{"compound": "MnGe5Bi2P12Se9", "space_group": "C2/m", "method": "ML-r²SCAN", "highest longitudinal phonon frequency at gamma [cm-1]": 423}
{"compound": "Tl2GeSe2S", "space_group": "C2/m", "method": "ML-r2SCAN+rVV10", "distance to the next valence band [eV]": 0.083}
{"compound": "Ca2SrSe3", "space_group": "P-3m1", "method": "ML-r2SCAN+rVV10", "vibrational free energy (1000 K) [meV/atom]": -424}
{"compound": "Ni3Pt4", "space_group": "I4/mmm", "method": "ML-r²SCAN", "log moment slope with log volume": 0.76}
{"compound": "SnGa4In3Sr2", "space_group": "P-4m2", "method": "ML-r²SCAN", "elastic constant (C13) [GPa]": 33}
{"compound": "ordered Hf0.5Ti0.5As0.5P0.5", "space_group": "P-3m1", "method": "ML-r²SCAN", "absorption of a small sphere in water (700 to 1350 nm) [μm²/μm³]": 5.53}
{"compound": "AlInNiP2Pt", "space_group": "R3m", "method": "ML-r²SCAN", "absorption of a small sphere in water (700 to 1350 nm) [μm²/μm³]": 7.41}
{"compound": "GaTi8Ta3Y3Si8", "space_group": "R-3m", "method": "ML-r²SCAN", "density [g/cm³]": 6.20}
{"compound": "ordered ScAg2In0.5Al1.5", "space_group": "P-4m2", "method": "ML-r²SCAN", "resistivity times mean free path along best axis [×10⁻¹⁶ Ω m²]": 11.2}
{"compound": "Pa-3 PtAs2(100) on P-3m1 Rb2PtC2(11-20)", "method": "ML-r2SCAN+rVV10", "interface dipole [eV]": 2.83}
{"compound": "Bi23Ge2SbO40", "space_group": "P1", "method": "ML-r2SCAN+rVV10", "electron mass (along c) [m_e]": 0.91}
{"compound": "Ba2CaSO6", "space_group": "Fm-3m", "method": "ML-r²SCAN", "electron polaron binding [meV]": 157}
{"compound": "GaRuV", "space_group": "P63/mmc", "method": "ML-r²SCAN", "lowest plasmon [eV]": 18.7}
{"compound": "C14H26MgF6N10Ni2O4P", "space_group": "P-1", "method": "ML-r2SCAN+rVV10", "elastic constant (C44) [GPa]": 9.8}
{"compound": "Fm-3m Ag(111) on F-43m NbRuSb(110)", "method": "ML-r2SCAN+rVV10", "interface dipole [eV]": 0.41}
{"compound": "ErCsTe2", "space_group": "R-3m", "method": "ML-r2SCAN+rVV10", "distance to the next valence band [eV]": 0.000}
{"compound": "Ag2BaSiSeS3", "space_group": "P-1", "method": "ML-r²SCAN", "mean phonon frequency [cm-1]": 180}
{"compound": "BiMnNi5", "space_group": "Cmcm", "method": "ML-r²SCAN", "lead of parallel spins over the best other order [meV per magnetic atom]": 2}
{"compound": "BiRh4Ca2F3", "space_group": "P-4m2", "method": "ML-r²SCAN", "interband ε2 (2 eV)": 13.6}
{"compound": "N3In", "space_group": "P63/mmc", "system": "absolute temperature 300 K", "method": "ML-r²SCAN", "median lifetime (heat carriers) [ps]": 4.2}
{"compound": "ordered K1.5Na0.5NpSe3", "space_group": "C2/m", "method": "ML-r2SCAN+rVV10 shifted to the HSE06 gap", "refractive index at long wavelengths": 2.26}
{"compound": "InPdMg4", "space_group": "I4/mcm", "method": "ML-r²SCAN", "permittivity at 633 nm (ε1)": -21.1}
{"compound": "Ag2BaF4", "space_group": "Cmmm", "method": "ML-r²SCAN", "hole mass (along c) [m_e]": 1.62}
{"compound": "Ti2Pd4PtSb3", "space_group": "P-4m2", "method": "ML-r²SCAN", "highest plasma frequency [eV]": 2.88}
{"compound": "SrNiS2O8", "space_group": "C2/m", "system": "absolute temperature 300 K", "method": "ML-r2SCAN+U", "frequency below which heat is carried (90%) [cm-1]": 264}
{"compound": "Be5ZrSi4", "space_group": "Pnma", "method": "ML-r²SCAN", "remark": "probably metallic, and in good metals electrons carry most of the heat", "minimum lattice thermal conductivity [W/(m K)]": 1.93}
{"compound": "PuNb8Sn4Ge2Mo2Ir2", "space_group": "P-1", "method": "ML-r²SCAN", "volume [Å³ per atom]": 18.6}
{"compound": "BiTl8Y3Se10", "space_group": "P-42m", "method": "ML-r2SCAN+rVV10", "distance to the next valence band [eV]": 0.543}
{"compound": "CsCeS2", "space_group": "R-3m", "method": "ML-r2SCAN+rVV10 shifted to the HSE06 gap", "onset of direct absorption at 10 per μm [eV]": 4.90}
{"compound": "Sr8HfTiP8", "space_group": "P4/n", "method": "ML-r2SCAN+rVV10", "hole density of states mass [m_e]": 2.99}
{"compound": "AuNa2Sb", "space_group": "Cmcm", "system": "Mg replacing Na (Mg_Na)", "method": "ML-HSE", "remark": "further charges may be stable", "transition level below conduction band (+1/0) [eV]": 0.01}
{"compound": "Zn3Te3As2N6", "space_group": "I4122", "system": "at 300 K", "method": "ML-r2SCAN+rVV10", "heat capacity weighted anharmonic linewidth percent of frequency": 1.91}